SrCa5Te6 [C2/m], (310) surface; ML-DFT-r2SCAN; surface energy: 0.38 J/m²